Estimates, from a fitted model

Columns: ML-estimated band gap [electron volts]; ML-estimated formation enthalpy [eV/at.]
ZrSrGe2O7 = 5.26 -2.77
RbB0.96Co0.04Cl4 = 4.36 -1.57
Al6Te10Sn = 1.74 -0.60
Na0.95Rb0.05I (Fm-3m) = 5.72 -1.50
NbCaCsS3O11 = 3.65 -2.13
KZnClO3 = 5.57 -1.10
In0.23Ga0.77Sb = 0.52 -0.19
GaAuSe2 = 1.15 -0.42
ZnN2Zr2S2 = 1.98 -1.60
TbSc0.2Y0.8O3 (Pnma, #62) = 5.37 -3.89
AgVCs2O4 = 2.86 -1.96
BaFO = 4.23 -3.19
ZnAg2O2Se6 = 1.98 -0.33
BaNd2Zn0.03Co0.97O5 = 2.20 -3.01
Na5CsTe3 = 2.53 -1.10
BaAg4TePt3F16 = 2.82 -1.76